# Surrogate-model predictions for possibly hypothetical materials (not simulated directly)

| Compound | Space group | Functional | Remark | Result |
|---|---|---|---|---|
| ZrTaB4 | P6/mmm, No. 191 | ML-DFT-r2SCAN | - | interband ε2 (1 eV) 23.0 |
| Fm-3m Al(100) on R-3m RbLaO2(10-14) | - | ML-r2SCAN+rVV10 | - | interface dipole 3.10 eV |
| BaSnS3 | R-3c | ML-DFT-r2SCAN | - | formation energy with spin-orbit coupling -1.31 eV/atom |
| a-Si0.79Zr0.21OxNy (N/(N+O) = 0.1) | - | ML-r2SCAN+rVV10 | a learned potential made the glass | mean bond length 1.750 Å |